Estimates only: a machine-learned model predicted what each named method would give, and no value below is a calculation or measurement. Some random noise has been added.

Going by surrogate HSE06, the attachment energy (one extra neutral interstitial joining a neutral cluster, positive if bound) for the defect in silicon made by adding one hafnium atom in an interstitial position to a single Al4V defect should be about 1.33 eV.
The surrogate HSE06 data give the pairing energy for neutral pair from neutral constituents (isolated defects minus complex) for the C-Co pair (Cᵢ–Co_{Si}) in Si as 2.27 eV.
Surrogate HSE06 full dissociation energy (cost of separating the cluster into a vacancy and individual dopants, all neutral) for the Te2AsV complex in diamond-cubic germanium (Fd-3m, no. 227): 6.18 eV.
According to surrogate HSE06, the binding energy (positive if they attract) (between neutral defects) for N on Si's site next to interstitial Nb in zinc-blende SiGe (F-43m, an ordered alloy) equals about 2.0 eV.
Surrogate HSE06 | interstitial Li next to interstitial Ru in zinc-blende SiGe (F-43m, an ordered alloy) | association energy (isolated defects minus complex) for neutral pair from neutral constituents | about 0.72 eV
